Every entry in this file is a machine-learned estimate of what the listed functional would return, not a calculated or measured result. Some random noise has been added.

Modelling the boron–nickel complex (B_i–Ni_i) in zinc-blende SiGe (F-43m, ordered arrangement of the alloy atoms) with ML-predicted HSE, one finds that the E_bind for neutral pair from neutral constituents (> 0 is attractive) is 1.5 eV.
If ML-predicted HSE is used for the Mn–Sc complex (Mn_i–Sc_i) in zincblende SiGe (F-43m, an ordered alloy), the resulting binding energy for neutral pair from neutral constituents (> 0 is attractive) is about 1.0 eV.
What does ML-predicted HSE give for the trap binding energy (last interstitial only, all species neutral, positive if trapped) of α-Ge containing an extra F atom between lattice sites attached to the vacancy-centred AlV cluster? about 2.2 eV.
In this work, the interstitial trapping energy for an interstitial Mn atom attached to the dopant-decorated vacancy CV in Ge (remark: all defects neutral) at the ML-predicted HSE level is about 4.7 eV.
The ML-predicted HSE number for the incremental interstitial binding energy of a cluster of four Ga substituted next to a vacancy in Si-I with an extra Ti atom between lattice sites attached (remark: all defects neutral) is 1.9 eV.
System: F on Si's site next to interstitial vanadium in zinc-blende SiGe (F-43m, an ordered alloy); functional: ML-predicted HSE; pairing energy (> 0 is attractive) for neutral pair from neutral constituents: 2.1 eV.
For the Ga_Ge-Pd_i associate in diamond-cubic germanium (Fd-3m), ML-predicted HSE gives the E_bind (neutral pair from neutral constituents, positive if bound) as 1.0 eV.
Turning to the hafnium–vacancy complex (Hf(Si)–V(Ge)) in zinc-blende Si0.5Ge0.5 (alloy with ordered site occupancy), the ML-predicted HSE pairing energy for neutral pair from neutral constituents (positive means attraction) amounts to 2.3 eV.
Property: attachment energy (one extra neutral interstitial joining a neutral cluster, positive if bound); system: a vacancy with two B on neighbouring lattice sites in diamond-cubic Ge (Fd-3m) after capturing one Ni atom in an interstitial position; ML-predicted HSE value: 3.4 eV.
